Surrogate-model predictions

We ran surrogate HSE06 on In on the Ga site paired with a substitutional S impurity at the O site (In(Ga)–S(O)) in monoclinic indium gallium zinc oxide (space group P2/m) (ordered alloy) and found that its binding energy (positive if they attract) (In_Ga(0) + S_O(0) → In_Ga–S_O(0)) is 0.04 eV.
We ran estimated HSE06 on a substitutional Fe impurity at the Hf site paired with a substitutional Ta impurity at the Hf site (Fe(Hf)–Ta(Hf)) in monoclinic hafnium dioxide and found that its binding energy (positive if they attract) (Fe_Hf(-2) + Ta_Hf(0) → Fe_Hf–Ta_Hf(-2)) is 0.16 eV.
We ran ML-estimated r²SCAN on migration of the Pd interstitial in rutile titania (+3 charge state) and found that its migration barrier is 1.22 eV.
We ran ML-estimated HSE06 on a substitutional C impurity at the O site paired with a substitutional Fe impurity at the Al site (C(O)–Fe(Al)) in α-aluminium oxide (space group R-3c) and found that its binding energy (positive if they attract) (C_O(+4) + Fe_Al(+1) → C_O–Fe_Al(+5)) is 1.41 eV.
When a substitutional Sr impurity at the In site paired with a Mn interstitial defect (Sr(In)–Mn(i)) in bixbyite indium sesquioxide (space group Ia-3) is calculated with estimated HSE06, the binding energy (positive if they attract) (Sr_In(-1) + Mn_i(+1) → Sr_In–Mn_i(0)) is 0.68 eV.
We ran ML-estimated r²SCAN on vacancy-assisted diffusion of substitutional Ca on Zr sites in tetragonal zirconium oxide (-6 charge state) and found that its migration barrier is 2.96 eV.
We ran ML-predicted r²SCAN on migration of the vanadium interstitial in β-gallia (+5 charge state) and found that its migration barrier is 1.1 eV.
We ran ML-predicted HSE06 on vacancy-assisted diffusion of substitutional Sr on Ga sites in gallium(III) nitride (-4 charge state) and found that its migration barrier is 2.61 eV.
When In on Zn's site next to a vacancy of Se in zinc-blende ZnSe (space group F-43m) is calculated with ML-HSE06, the binding energy (positive if they attract) (Fermi level at the valence band's top) is -0.8 eV.
When K on Ga's site next to Sn on Ga's site in CuAu-I ordered InGaAs2 (space group P-4m2) (an ordered alloy) is calculated with ML-predicted HSE06, the binding energy (positive if they attract) (K_Ga(-1) + Sn_Ga(+1) → K_Ga–Sn_Ga(0)) is 0.29 eV.
When La on Ga's site next to interstitial Li in zinc-blende GaP (space group F-43m) is calculated with ML-HSE06, the binding energy (positive if they attract) (Fermi level at the valence band's top) is 0.18 eV.
When a substitutional In impurity at the Si site paired with a H interstitial defect (In(Si)–H(i)) in 3C-carborundum is calculated with ML-estimated HSE06, the binding energy (positive if they attract) (In_Si(-1) + H_i(+1) → In_Si–H_i(0)) is 1.19 eV.